Machine-learning estimates, not calculations

cubic ZnS (100)/SrH2 (100) interface by surrogate r2SCAN+rVV10 -> separation work 1.26 J m-2
MnAl (201)/AgCuS (110) interface by surrogate r2SCAN+rVV10 (remark: this method failed a lab check: work of separation) -> separation work 2.05 J m-2
MgCl2 (0001)/Li2CeP2 (0001) interface by surrogate r2SCAN+rVV10 -> separation work 0.22 J m-2
Be (0001)/SrTl (111) interface by surrogate r2SCAN+rVV10 -> separation work 1.75 J m-2
tetragonal GeO2 (100)/Rh2O3 (001) interface by surrogate r2SCAN+rVV10 -> separation work 1.9 J m-2
TiAl (001)/Ni3P (101) interface by surrogate r2SCAN+rVV10 -> separation work 4.68 J m-2
Ba (110) coating on Sn-terminated Zr2SnC (0001) (211 MAX type) by surrogate r2SCAN+rVV10 (remark: this method has passed no lab check, and failed one on pairs that react) -> ideal work of separation (W_sep) 2.13 J m-2
AlB2-type YSi2 (10-10)/RbHoS2 (11-20) interface by surrogate r2SCAN+rVV10 (remark: this method failed a lab check: work of separation) -> separation work 0.63 J m-2
HfTe3 (001)/Ta2AlC (0001) interface by surrogate r2SCAN+rVV10 -> separation work 2.14 J m-2
AlNbO4 (001)/MgSe (100) interface by surrogate r2SCAN+rVV10 -> separation work 0.34 J m-2
P4/nmm SrHCl(001) on Fm-3m SrTe(100) by surrogate r2SCAN+rVV10 -> separation work 0.24 J m-2
tetragonal YSi2 (001)/MnPd (001) interface by surrogate r2SCAN+rVV10 -> separation work 4.22 J m-2
Cmce Bi2TeO6(010) on R-3m NaErS2(10-14) by surrogate r2SCAN+rVV10 -> separation work 1.24 J m-2
Al (111)/V6C5 (0001) interface by surrogate r2SCAN+rVV10 -> separation work 4.07 J m-2
Pm-3m SrMg(110) on I4/mcm Ta2Ni(110) by surrogate r2SCAN+rVV10 -> separation work 2.42 J m-2
YB2 (10-11)/YCu5 (0001) interface by surrogate r2SCAN+rVV10 -> separation work 2.7 J m-2
Rh (110)/Ni3Sn4 (20-1) interface by surrogate r2SCAN+rVV10 -> separation work 3.87 J m-2
P63/mmc Tl(10-11) on P63/mmc WS2(0001) by surrogate r2SCAN+rVV10 (remark: this method failed a lab check: work of separation) -> separation work 0.44 J m-2
MoSi2 (001)/Bi2Sn2O7 (110) interface by surrogate r2SCAN+rVV10 (remark: this method failed a lab check: work of separation) -> separation work 1.53 J m-2
HfSi (210)/YbHg (110) interface by surrogate r2SCAN+rVV10 -> separation work 2.06 J m-2
P4132 Ta3Al2C(100) on R-3m Y2C(10-14) by surrogate r2SCAN+rVV10 -> separation work 2.96 J m-2
hexagonal NbN (10-10)/CdSnAs2 (110) interface by surrogate r2SCAN+rVV10 (remark: this method failed a lab check: work of separation) -> separation work 0.65 J m-2
C2/c GdNbO4(010) on Fm-3m SnTe(100) by surrogate r2SCAN+rVV10 -> separation work 0.3 J m-2
Im-3m Na(100) on Cmcm CaAg(010) by surrogate r2SCAN+rVV10 -> separation work 0.61 J m-2